Machine-learning estimates, not calculations

cubic LaS(100)/rhombohedral CaCN₂(011̄2) stack by ML-estimated r2SCAN+rVV10 (remark: this method failed a lab check: work of separation) -> W_sep 0.72 J m-2
C2/m Pt3Si(11-1) on Fd-3m SrPd2(111) by ML-estimated r2SCAN+rVV10 -> W_sep 2.83 J m-2
orthorhombic Pd₇Se₄(010)/tetragonal CoPt(001) stack by ML-estimated r2SCAN+rVV10 -> W_sep 3.26 J m-2
Sr-terminated SrZrO₃(010) (orthorhombic perovskite structure) covered by Nb(110) by ML-estimated r2SCAN+rVV10 (remark: this method failed a lab check: a work of adhesion's change between two substrates) -> W_sep 1.29 J m-2
Pnma NiGe(011) on Fm-3m LiCl(100) by ML-estimated r2SCAN+rVV10 (remark: this method failed a lab check: work of separation) -> W_sep 0.27 J m-2
AlB2-type YbSi₂(112̄1)/tetragonal CaHCl(001) stack by ML-estimated r2SCAN+rVV10 (remark: this method failed a lab check: work of separation) -> W_sep 0.38 J m-2
orthorhombic Y₃Ge₄(001)/tetragonal SnO₂(100) stack by ML-estimated r2SCAN+rVV10 (remark: this method failed a lab check: work of separation) -> W_sep 2.25 J m-2
HfO₂(001) (tetragonal zirconia structure) covered by Ir(111) by ML-estimated r2SCAN+rVV10 (remark: this method failed a lab check: a work of adhesion's change between two substrates) -> W_sep 1.46 J m-2
P6/mmm BaAg5(0001) on Pnma ScAlO3(110) by ML-estimated r2SCAN+rVV10 (remark: this method failed a lab check: work of separation) -> W_sep 1.13 J m-2
hexagonal ScB₂(0001)/cubic TaIr₃(111) stack by ML-estimated r2SCAN+rVV10 -> W_sep 6.04 J m-2
Si₃N₄(101̄0) (α-silicon nitride structure) covered by Ir(001) by ML-estimated r2SCAN+rVV10 (remark: this method failed its lab check) -> W_sep 3.17 J m-2
P63/mmc Ti2AlC(0001) on P63mc AlN(10-10) by ML-estimated r2SCAN+rVV10 (remark: this method failed a lab check: work of separation) -> W_sep 3 J m-2
hexagonal HfB₂(0001)/bcc Nb(110) stack by ML-estimated r2SCAN+rVV10 -> W_sep 6.73 J m-2
F-43m InP(111)B on P4/mmm K2PdCl4(100) by ML-estimated r2SCAN+rVV10 -> W_sep 0.35 J m-2
Ni₂B(112) (CuAl2 structure) covered by Be(0001) by ML-estimated r2SCAN+rVV10 (remark: this method has passed no lab check, and failed one on pairs that react) -> W_sep 3.92 J m-2
tetragonal NbPd₃(101)/hexagonal Mg(101̄0) stack by ML-estimated r2SCAN+rVV10 -> W_sep 3.08 J m-2
tetragonal Fe₂B(001)/cubic Nb₃Sn(100) stack by ML-estimated r2SCAN+rVV10 -> W_sep 4.48 J m-2
rhombohedral SrSn₂As₂(0001)/trigonal Er₂O₂Se(011̄1) stack by ML-estimated r2SCAN+rVV10 (remark: this method failed a lab check: work of separation) -> W_sep 0.35 J m-2
Pm-3m FeCo(110) on Pnma PtGe(101) by ML-estimated r2SCAN+rVV10 -> W_sep 3.44 J m-2
Fm-3m TiN(100) on P6322 Ni3N(10-11) by ML-estimated r2SCAN+rVV10 -> W_sep 3.21 J m-2
tetragonal MgF₂(101)/trigonal SrMg₂Sb₂(0001) stack by ML-estimated r2SCAN+rVV10 -> W_sep 0.61 J m-2
tetragonal TiGa₃(001)/orthorhombic AlInN₂(010) [wurtzite (10-10)] stack by ML-estimated r2SCAN+rVV10 (remark: this method failed a lab check: work of separation) -> W_sep 2.56 J m-2
P-3m1 TiSe2(0001) on P63/mmc MnBi(10-10) by ML-estimated r2SCAN+rVV10 -> W_sep 0.36 J m-2
cubic InP(110)/orthorhombic Ag₂O₃(010) stack by ML-estimated r2SCAN+rVV10 -> W_sep 4.03 J m-2
cubic ScN(100)/orthorhombic CaCl₂(010) stack by ML-estimated r2SCAN+rVV10 -> W_sep 0.33 J m-2
hexagonal YB₂(101̄1)/monoclinic ScTaO₄(110) stack by ML-estimated r2SCAN+rVV10 (remark: this method failed a lab check: work of separation) -> W_sep 1.39 J m-2
trigonal HfS₂(0001)/rhombohedral Sb₂Te₂Se(0001) stack by ML-estimated r2SCAN+rVV10 -> W_sep 0.25 J m-2
orthorhombic CaTiO₃(010)/α-Mg₃Sb₂(0001) stack by ML-estimated r2SCAN+rVV10 -> W_sep 1.4 J m-2
hexagonal MoN(112̄0)/hexagonal ScAl₃C₃(0001) stack by ML-estimated r2SCAN+rVV10 (remark: this method failed a lab check: work of separation) -> W_sep 2.19 J m-2
hexagonal Re(101̄0)/face-centered cubic Ag(100) stack by ML-estimated r2SCAN+rVV10 -> W_sep 3.34 J m-2
P-3m1 Rb2PtC2(10-10) on I-42d CuBS2(101) by ML-estimated r2SCAN+rVV10 -> W_sep 0.61 J m-2
orthorhombic ZnSiN₂(100)/trigonal BaMg₂Sb₂(101̄1) stack by ML-estimated r2SCAN+rVV10 -> W_sep 1.31 J m-2